Surrogate-model predictions for known or invented materials.

KRbLi₄P₂ (Pmm2) / ML-r2SCAN / bandgap (r2SCAN, SOC not included): 1.27 eV
ZrTiNiPdSe₁₀ (I-4) / ML-r2SCAN+rVV10 / density of states at the Fermi energy: 0.202 per eV per atom